Machine-learning estimates, not calculations

1. titanium disilicide (TiSi2) (space group Fddd, No. 70), migration of the fluorine interstitial, C54: surrogate r2SCAN meta-GGA migration barrier 0.83 eV
2. scandium sesquioxide (Sc2O3) (space group Ia-3, No. 206), diffusion of scandium-site iron via scandium vacancies, bixbyite, charge state +2: ML-predicted r2SCAN meta-GGA migration barrier 2.92 eV
3. yttrium oxide fluoride (YOF) (space group R-3m, No. 166), migration of the tin interstitial, rhombohedral, charge state 0: ML-predicted r2SCAN meta-GGA migration barrier 1.49 eV
4. hafnium(IV) oxide (HfO2) (space group Pca2_1, No. 29), migration of the selenium interstitial, polar orthorhombic, charge state 0: ML-predicted r2SCAN meta-GGA migration barrier 1.02 eV
5. aluminum(III) oxide (Al2O3) (space group R-3c, No. 167), migration of the cobalt interstitial, corundum, charge state +2: estimated r2SCAN meta-GGA migration barrier 3.22 eV
6. cadmium(II) telluride (CdTe) (space group F-43m, No. 216), migration of the molybdenum interstitial, zinc-blende, charge state 0: surrogate r2SCAN meta-GGA migration barrier 0.67 eV
7. Y3Al5O12 (space group Ia-3d), Pd migration by the interstitial mechanism, garnet, charge +2: ML-predicted r2SCAN meta-GGA migration barrier 0.92 eV
8. wolfram (W) (space group Im-3m, No. 229), diffusion of tungsten-site hafnium via tungsten vacancies, bcc: ML-estimated r2SCAN meta-GGA migration barrier 2 eV
9. carborundum (SiC) (space group F-43m, No. 216), diffusion of silicon-site scandium via silicon vacancies, 3C, charge state 0: ML-estimated r2SCAN meta-GGA migration barrier 5.35 eV
10. C (space group Fd-3m), vanadium migration by the vacancy mechanism, diamond-cubic, on C's site, paired with a vacancy of C, charge -1: ML-estimated r2SCAN meta-GGA migration barrier 7.42 eV
11. boron monoarsenide (BAs) (space group F-43m, No. 216), migration of the ruthenium interstitial, zinc-blende, charge state +1: estimated r2SCAN meta-GGA migration barrier 1.97 eV
12. GeO2 (space group P42/mnm), Cr migration by the interstitial mechanism, rutile, charge +2: surrogate r2SCAN meta-GGA migration barrier 1.41 eV
13. zinc telluride (ZnTe) (space group F-43m, No. 216), migration of the platinum interstitial, zinc-blende, charge state +1: ML-predicted r2SCAN meta-GGA migration barrier 0.46 eV
14. magnesium monoxide (MgO) (space group Fm-3m, No. 225), migration of the antimony interstitial, rock-salt, charge state +1: ML-predicted r2SCAN meta-GGA migration barrier 0.85 eV
15. zirconium(IV) oxide (ZrO2) (space group P2_1/c, No. 14), migration of the iron interstitial, monoclinic, charge state +2: surrogate r2SCAN meta-GGA migration barrier 3.18 eV
16. indium monophosphide (InP) (space group F-43m, No. 216), diffusion of phosphorus-site carbon via phosphorus vacancies, zinc-blende, charge state 0: ML-estimated r2SCAN meta-GGA migration barrier 2.19 eV
17. aluminium arsenide (AlAs) (space group F-43m, No. 216), migration of the germanium interstitial, zinc-blende, charge state +2: estimated r2SCAN meta-GGA migration barrier 1.47 eV
18. gallium sesquioxide (Ga2O3) (space group C2/m, No. 12), diffusion of gallium-site manganese via gallium vacancies, β-phase, charge state +1: ML-estimated HSE06 hybrid DFT migration barrier 2.69 eV
19. yttrium sesquioxide (Y2O3) (space group Ia-3, No. 206), migration of the palladium interstitial, bixbyite, charge state +1: ML-HSE06 hybrid DFT migration barrier 0.93 eV
20. elemental silicon (Si) (space group Fd-3m, No. 227), migration of the hafnium interstitial, diamond-cubic, charge state +4: ML-HSE06 hybrid DFT migration barrier 1.75 eV
21. diindium trioxide (In2O3) (space group Ia-3, No. 206), migration of the silicon interstitial, bixbyite, charge state +2: surrogate r2SCAN meta-GGA migration barrier 1.56 eV
22. BN (space group P63/mmc), Pd migration by the interstitial mechanism, hexagonal, charge +1: surrogate r2SCAN meta-GGA migration barrier 0.2 eV
23. zinc monoselenide (ZnSe) (space group F-43m, No. 216), migration of the gallium interstitial, zinc-blende, charge state +1: estimated r2SCAN meta-GGA migration barrier 0.94 eV
24. germanium (Ge) (space group Fd-3m, No. 227), migration of the oxygen interstitial, diamond-cubic, charge state -2: ML-r2SCAN meta-GGA migration barrier 1.19 eV